Estimates from a network trained on simulations for real and hypothetical materials (not calculations)

Q: What does ML-r²SCAN give for tetragonal Ca3Sn2Ge3P5Pd6 (P4/nmm)?
A: The 400–700 nm absorption cross section per volume of a sphere in water in the small-particle limit is 16.2 μm²/μm³.

Task: estimate the ML-r²SCAN result for tetragonal Ca6La4Mg6Zn5In4 (I-4m2).
Answer: 400–700 nm absorption cross section per volume of a sphere in water in the small-particle limit 22.4 μm²/μm³

Q: What does ML-r²SCAN give for hexagonal LaIr6Ge4 (P-6m2)?
A: The 400–700 nm absorption cross section per volume of a sphere in water in the small-particle limit is 11.1 μm²/μm³.

Q: What does ML-r²SCAN give for Hf2Ga3Pt3 (Pmmm)?
A: The 400–700 nm absorption cross section per volume of a sphere in water in the small-particle limit is 13.2 μm²/μm³.

Q: What does ML-r²SCAN give for hexagonal Er3Zr9Sc3C4S3 (P-6m2)?
A: The 400–700 nm absorption cross section per volume of a sphere in water in the small-particle limit is 17.2 μm²/μm³.

Q: What does ML-r²SCAN give for cubic LaPd2C2 (Fd-3m)?
A: The 400–700 nm absorption cross section per volume of a sphere in water in the small-particle limit is 21.0 μm²/μm³.

Q: What does ML-r²SCAN give for hexagonal Co6In5B2 (P-62m)?
A: The 400–700 nm absorption cross section per volume of a sphere in water in the small-particle limit is 14.1 μm²/μm³.

Q: What does ML-r²SCAN give for trigonal InBePt2Ga2 (P-3m1)?
A: The 400–700 nm absorption cross section per volume of a sphere in water in the small-particle limit is 19.1 μm²/μm³.

Task: estimate the ML-r²SCAN result for tetragonal O2Mg2Ir4B (I4/mmm).
Answer: 400–700 nm absorption cross section per volume of a sphere in water in the small-particle limit 17.1 μm²/μm³

Q: What does ML-r²SCAN give for monoclinic Sr2ZnGe2 (C2/m)?
A: The 400–700 nm absorption cross section per volume of a sphere in water in the small-particle limit is 11.2 μm²/μm³.

Q: What does ML-r²SCAN give for tetragonal Y2IrO5 (P-4m2)?
A: The 400–700 nm absorption cross section per volume of a sphere in water in the small-particle limit is 5.56 μm²/μm³.

Task: estimate the ML-r²SCAN result for monoclinic Sc4ZrV (C2/m).
Answer: 400–700 nm absorption cross section per volume of a sphere in water in the small-particle limit 16.9 μm²/μm³

Q: What does ML-r²SCAN give for Sc5Ni9P10Pd6 (R3m)?
A: The 400–700 nm absorption cross section per volume of a sphere in water in the small-particle limit is 15.1 μm²/μm³.

Task: estimate the ML-r²SCAN result for CaRh2NiC (P4/mmm).
Answer: 400–700 nm absorption cross section per volume of a sphere in water in the small-particle limit 18.1 μm²/μm³

Task: estimate the ML-r²SCAN result for BaAg3Au (I4mm).
Answer: 400–700 nm absorption cross section per volume of a sphere in water in the small-particle limit 32.7 μm²/μm³

Q: What does ML-r²SCAN give for monoclinic Ag5SF2 (Cm)?
A: The 400–700 nm absorption cross section per volume of a sphere in water in the small-particle limit is 16.7 μm²/μm³.

Q: What does ML-r²SCAN give for hexagonal SrAuP (P63/mmc)?
A: The 400–700 nm absorption cross section per volume of a sphere in water in the small-particle limit is 10.1 μm²/μm³.

Q: What does ML-r²SCAN give for CaI2Cu4 (I4/mmm)?
A: The 400–700 nm absorption cross section per volume of a sphere in water in the small-particle limit is 19.7 μm²/μm³.

Q: What does ML-r²SCAN give for hexagonal Mg4GeN3 (P63/mmc)?
A: The 400–700 nm absorption cross section per volume of a sphere in water in the small-particle limit is 16.0 μm²/μm³.

Task: estimate the ML-r²SCAN result for MgIn6Si5 (Cmmm).
Answer: 400–700 nm absorption cross section per volume of a sphere in water in the small-particle limit 5.76 μm²/μm³

Q: What does ML-r²SCAN give for orthorhombic HoPtGe (Pnma)?
A: The 400–700 nm absorption cross section per volume of a sphere in water in the small-particle limit is 15.7 μm²/μm³.

Task: estimate the ML-r²SCAN result for hexagonal Ti4ZnPdC2 (P-6m2).
Answer: 400–700 nm absorption cross section per volume of a sphere in water in the small-particle limit 14.2 μm²/μm³

Task: estimate the ML-r²SCAN result for YU2Zn3Cu2 (P-3m1).
Answer: 400–700 nm absorption cross section per volume of a sphere in water in the small-particle limit 16.7 μm²/μm³

Task: estimate the ML-r²SCAN result for orthorhombic Hf3Co2CuGaAl2 (Amm2).
Answer: 400–700 nm absorption cross section per volume of a sphere in water in the small-particle limit 11.5 μm²/μm³

Task: estimate the ML-r²SCAN result for orthorhombic Ba6Hf3NiGe19 (Immm).
Answer: 400–700 nm absorption cross section per volume of a sphere in water in the small-particle limit 14.0 μm²/μm³

Q: What does ML-r²SCAN give for Hf6Mg10ZrZn23 (P-3m1)?
A: The 400–700 nm absorption cross section per volume of a sphere in water in the small-particle limit is 13.7 μm²/μm³.

Q: What does ML-r²SCAN give for orthorhombic Rh4SnSb (Cmcm)?
A: The 400–700 nm absorption cross section per volume of a sphere in water in the small-particle limit is 14.2 μm²/μm³.

Task: estimate the ML-r²SCAN result for CrPt4Ga3 (Pmma).
Answer: 400–700 nm absorption cross section per volume of a sphere in water in the small-particle limit 15.1 μm²/μm³

Q: What does ML-r²SCAN give for orthorhombic Zn2In3CuIr3Au3 (Pmmm)?
A: The 400–700 nm absorption cross section per volume of a sphere in water in the small-particle limit is 19.3 μm²/μm³.

Q: What does ML-r²SCAN give for orthorhombic Nb5MoC6 (Cmcm)?
A: The 400–700 nm absorption cross section per volume of a sphere in water in the small-particle limit is 16.0 μm²/μm³.

Task: estimate the ML-r²SCAN result for orthorhombic Zn2Sn5 (Pmmn).
Answer: 400–700 nm absorption cross section per volume of a sphere in water in the small-particle limit 6.17 μm²/μm³

Q: What does ML-r²SCAN give for orthorhombic Nd3Hf12Cr3Pt4Au3 (Cmcm)?
A: The 400–700 nm absorption cross section per volume of a sphere in water in the small-particle limit is 15.8 μm²/μm³.